ML estimates for real and hypothetical materials.

## Mo₂WNb (space group Immm)
ML-HSE06 results
predicted band gap: 0.00 eV